Properties predicted by machine learning:

Formula & Symmetry & System & Functional & Remark & Result \\
\hline
Sn4MnLiS8 & Cm & neutral vacancy on the lithium sublattice, Li-rich chemical potentials & ML-r²SCAN & - & formation energy E_f 2.72 eV \\
zinc tin nitride & I-42d & vacancy on the tin sublattice & ML-r2SCAN with HSE06 band edges & further charges may be stable & E(1+/0) - E_VBM 1.11 eV \\
In2AgSr2 & C2/m & - & ML-r²SCAN & - & shear elastic modulus 16.5 GPa \\
KScC2O6 & Imm2 & - & ML-r²SCAN & without LO-TO splitting & ω_max(Γ) 1557 cm⁻¹ \\
SrZr4As6O24 & R-3 & niobium incorporated on the zirconium sublattice & ML-r2SCAN with HSE06 band edges & further charges may be stable & E(0/1-) - E_VBM 4.57 eV \\
Ni3B–O-terminated diamond(110) interface & - & - & ML-r2SCAN with HSE06 band edges & this method failed a lab check & electron injection barrier 3.35 eV \\
DyAsSe4 & P-1 & (001) slab & ML-r²SCAN & 4f levels left out & VBM depth below vacuum 6.21 eV \\
As(0001)–1L-SnSe interface & - & - & ML-r2SCAN+rVV10 & - & unrelaxed work of adhesion 0.37 J/m² \\
GaScCu2O4 & P-3m1 & zirconium incorporated on the scandium sublattice & ML-DD-RSH-CAM & further charges may be stable & E(1+/0) - E_VBM 3.28 eV \\
film of TaAs(103) (I4_1md) on WTe(10-11) (P6_3mc) & - & - & ML-r2SCAN+rVV10 & this method failed a lab check & work of separation per unit area 0.71 J/m² \\
Al2Ni3Ta & R-3 & (0001) slab & ML-r²SCAN & - & energy of hydrogen adsorption with the regularized-restored SCAN (r²SCAN) functional -0.47 eV \\
film of Nb2C(100) (Pnma) on TiGa3(112) (I4/mmm) & - & - & ML-r2SCAN+rVV10 & this method failed a lab check & work of separation per unit area 3.39 J/m² \\